Estimated by a model fitted to DFT

{"formula": "diamond-cubic germanium", "case": "pair made of substitutional chlorine and substitutional tellurium", "xc": "ML-HSE06 hybrid DFT", "remark": "shallow levels aren't counted", "(+1/0) thermodynamic transition level above the valence band edge [eV]": 0.72}
{"formula": "hafnium oxide", "sg": "Pca2₁", "case": "pair made of an iron substitutional on hafnium and the oxygen vacancy", "xc": "ML-HSE06 hybrid DFT", "remark": "shallow levels aren't counted", "(−2/−4) thermodynamic transition level above the valence band edge [eV]": 5.53}
{"formula": "2H-molybdenum disulfide", "sg": "P6₃/mmc", "case": "pair made of a lanthanum substitutional on molybdenum and an oxygen interstitial defect", "xc": "surrogate HSE06 hybrid DFT", "remark": "shallow levels aren't counted", "(+1/0) thermodynamic transition level above the valence band edge [eV]": 0.2}
{"formula": "diamond cubic silicon", "case": "pair made of substitutional palladium and substitutional palladium", "xc": "ML-HSE06 hybrid DFT", "remark": "shallow levels aren't counted", "(−1/−2) thermodynamic transition level above the valence band edge [eV]": 1.06}
{"formula": "CaF2", "sg": "Fm-3m", "case": "interstitial Cr next to interstitial Ni", "xc": "surrogate HSE06 hybrid DFT", "remark": "shallow levels aren't counted", "(+4/+3) thermodynamic transition level above the valence band edge [eV]": 2.87}
{"formula": "α-quartz SiO2", "sg": "P3221", "case": "P on Si's site next to interstitial Cu", "xc": "ML-predicted HSE06 hybrid DFT", "remark": "shallow levels aren't counted", "(+2/0) thermodynamic transition level above the valence band edge [eV]": 3.85}
{"formula": "rutile tin dioxide", "sg": "P4₂/mnm", "case": "pair made of a niobium substitutional on tin and a sulfur substitutional on oxygen", "xc": "ML-estimated HSE06 hybrid DFT", "remark": "shallow levels aren't counted", "(+7/+5) thermodynamic transition level above the valence band edge [eV]": 0.47}
{"formula": "zinc-blende indium phosphide", "sg": "F-43m", "case": "pair made of a gallium substitutional on phosphorus and a silicon substitutional on indium", "xc": "ML-estimated HSE06 hybrid DFT", "remark": "shallow levels aren't counted", "(+1/0) thermodynamic transition level above the valence band edge [eV]": 0.56}
{"formula": "α-alumina", "case": "pair made of an iron substitutional on aluminum and a copper interstitial defect", "xc": "ML-estimated HSE06 hybrid DFT", "remark": "shallow levels aren't counted", "(+2/+1) thermodynamic transition level above the valence band edge [eV]": 2.63}
{"formula": "rutile titanium dioxide", "case": "pair made of an aluminum substitutional on titanium and a tin substitutional on titanium", "xc": "ML-predicted HSE06 hybrid DFT", "remark": "shallow levels aren't counted", "(+1/−1) thermodynamic transition level above the valence band edge [eV]": 0.36}
{"formula": "ordered Hf₀.₅Zr₀.₅O₂", "sg": "Pc", "case": "pair made of an yttrium substitutional on hafnium and the zirconium vacancy, ordered mixed crystal", "xc": "ML-estimated HSE06 hybrid DFT", "remark": "shallow levels aren't counted", "(0/−1) thermodynamic transition level above the valence band edge [eV]": 1.04}
{"formula": "wurtzite aluminum nitride", "sg": "P6₃mc", "case": "pair made of a calcium substitutional on aluminum and a nickel interstitial defect", "xc": "ML-predicted HSE06 hybrid DFT", "remark": "shallow levels aren't counted", "(0/−1) thermodynamic transition level above the valence band edge [eV]": 3.25}
{"formula": "beta-silicon nitride", "case": "pair made of an iodine substitutional on nitrogen and a nitrogen antisite on the silicon site", "xc": "ML-HSE06 hybrid DFT", "remark": "shallow levels aren't counted", "(0/−1) thermodynamic transition level above the valence band edge [eV]": 3.33}
{"formula": "rhombohedral perovskite lanthanum aluminate", "case": "pair made of a hafnium substitutional on aluminum and a chlorine interstitial defect", "xc": "surrogate HSE06 hybrid DFT", "remark": "shallow levels aren't counted", "(+2/+1) thermodynamic transition level above the valence band edge [eV]": 1.89}
{"formula": "h-boron nitride", "sg": "P6₃/mmc", "case": "pair made of a chlorine interstitial defect and a hydrogen interstitial defect", "xc": "ML-HSE06 hybrid DFT", "remark": "shallow levels aren't counted", "(0/−2) thermodynamic transition level above the valence band edge [eV]": 5.02}
{"formula": "rock-salt magnesium oxide", "case": "pair made of a selenium substitutional on oxygen and a titanium substitutional on magnesium", "xc": "ML-predicted HSE06 hybrid DFT", "remark": "shallow levels aren't counted", "(+2/+1) thermodynamic transition level above the valence band edge [eV]": 3.17}
{"formula": "β-Ga2O3", "sg": "C2/m", "case": "Mo on Ga's site next to interstitial F", "xc": "estimated HSE06 hybrid DFT", "remark": "shallow levels aren't counted", "(+1/0) thermodynamic transition level above the valence band edge [eV]": 2.43}
{"formula": "hexagonal La2O3", "sg": "P-3m1", "case": "Si on La's site next to Si on La's site", "xc": "estimated HSE06 hybrid DFT", "remark": "shallow levels aren't counted", "(0/−2) thermodynamic transition level above the valence band edge [eV]": 4.7}
{"formula": "c-indium oxide", "case": "pair made of a gallium substitutional on indium and a manganese interstitial defect", "xc": "ML-HSE06 hybrid DFT", "remark": "shallow levels aren't counted", "(+4/+3) thermodynamic transition level above the valence band edge [eV]": 0.65}
{"formula": "zinc-blende Si₀.₅Ge₀.₅", "case": "pair made of a carbon interstitial defect and a sodium interstitial defect, ordered mixed crystal", "xc": "ML-HSE06 hybrid DFT", "remark": "shallow levels aren't counted", "(0/−1) thermodynamic transition level above the valence band edge [eV]": 0.64}
{"formula": "wurtzite ZnO", "sg": "P63mc", "case": "Cu on Zn's site next to interstitial vanadium (V, which isn't a vacancy)", "xc": "ML-predicted HSE06 hybrid DFT", "remark": "shallow levels aren't counted", "(+3/+2) thermodynamic transition level above the valence band edge [eV]": 0.8}
{"formula": "cubic Sc2O3", "sg": "Ia-3", "case": "C on O's site next to Fe on Sc's site", "xc": "ML-predicted HSE06 hybrid DFT", "remark": "shallow levels aren't counted", "(−1/−2) thermodynamic transition level above the valence band edge [eV]": 3.9}
{"formula": "4H-silicon carbide", "case": "pair made of a chlorine substitutional on carbon and a scandium substitutional on silicon", "xc": "surrogate HSE06 hybrid DFT", "remark": "shallow levels aren't counted", "(+2/+1) thermodynamic transition level above the valence band edge [eV]": 2.3}
{"formula": "carbon", "sg": "Fd-3m", "case": "pair made of substitutional arsenic and substitutional tellurium", "xc": "ML-HSE06 hybrid DFT", "remark": "shallow levels aren't counted", "(+3/+1) thermodynamic transition level above the valence band edge [eV]": 1.46}